Machine-learning estimates, not calculations

The Cl_O-Lu_La pair in hexagonal La2O3 was studied in ML-predicted HSE06 (remark: shallow levels aren't counted), where its ε(0/-1) − E_V equals 5.04 eV.

Within ML-estimated HSE06, the Pd_Si-Zn_Ge pair in zinc-blende SiGe in F-43m (an ordered alloy) (remark: shallow levels aren't counted) is found to have a location of ε(-1/-2) above the valence band edge of 0.78 eV.

La replacing a Hf atom next to Zr in place of one O atom in Hf0.5Zr0.5O2 in hafnia's polar orthorhombic form, with Hf and Zr in alternate (001) planes was studied in ML-estimated HSE06 (remark: shallow levels aren't counted), where its thermodynamic charge transition level (0/-1) from the valence band equals 3.95 eV.

B replacing a La atom paired with Si replacing an Al atom in rhombohedral LaAlO3 was studied in ML-HSE06 (remark: shallow levels aren't counted), where its ε(+1/-1) referenced to the valence band edge equals 4.39 eV.

The nearest-neighbour pair of Cd substituting for Hf and Si at a site normally held by Hf in monoclinic HfO2 in P21/c was studied in ML-predicted HSE06 (remark: shallow levels aren't counted), where its location of ε(0/-1) above the valence band edge equals 1.26 eV.

A complex of substitutional Hf on the Si site and a single Si interstitial at nearest-neighbour separation in α-quartz SiO2 was studied in surrogate HSE06 (remark: shallow levels aren't counted), where its E(+2/+1) − E_VBM equals 4.15 eV.

Zr on Ga's site next to interstitial Cu in zinc-blende GaP was studied in ML-estimated HSE06 (remark: shallow levels aren't counted), where its transition level above valence band (0/-1) equals 2.17 eV.

Within ML-predicted HSE06, a complex of In on the Al site and a Sn atom occupying an Al site in wurtzite AlN (remark: shallow levels aren't counted) is found to have a +1/-1 thermodynamic level (from VBM) of 4.44 eV.

Substitutional Te on the Si site as a nearest neighbour of Pd substituting for Si in silicon was studied in surrogate HSE06 (remark: shallow levels aren't counted), where its energy of the +2/+1 transition above the valence band top equals 0.25 eV.

Mn replacing a Zr atom paired with Sr in place of one Zr atom in m-ZrO2 was studied in estimated HSE06 (remark: shallow levels aren't counted), where its (0/-1) level measured from the valence band maximum equals 1.5 eV.

The N-on-O substitution in the first coordination shell of Te at a site normally held by O in beta-Ga2O3 was studied in ML-predicted HSE06 (remark: shallow levels aren't counted), where its ε(+5/+4) above the valence band maximum equals 0.52 eV.

The 1NN complex of a single C atom replacing O with the Fe-on-Ce substitution in fluorite CeO2 was studied in surrogate HSE06 (remark: shallow levels aren't counted), where its transition level above valence band (-2/-3) equals 3.13 eV.

Within ML-predicted HSE06, the Al_Ge-Sc_Ge pair in rutile GeO2 (remark: shallow levels aren't counted) is found to have a E(-1/-2) − E_VBM of 1.16 eV.

Within surrogate HSE06, a nearest-neighbor pair of germanium in place of one carbon atom and substitutional iron on the carbon sublattice in diamond (remark: shallow levels aren't counted) is found to have a ε(0/-1) referenced to the valence band edge of 3.72 eV.

The complex formed by a boron-on-carbon substitution and a vanadium-on-carbon substitution in 4H-SiC was studied in estimated HSE06 (remark: shallow levels aren't counted), where its (2+/1+) CTL above the VBM equals 0.23 eV.

A complex of F substituting for O and the Li_i defect at nearest-neighbour separation in rock-salt MgO was studied in ML-HSE06 (remark: shallow levels aren't counted), where its position of the +2/0 level above the VBM equals 6.13 eV.